According to ML-r2SCAN+rVV10 with HSE06 band edges, the Ni3Sn4(001)/zinc indium selenide (100) interface (remark: this method failed a lab check) has an electron injection barrier of 0.62 eV.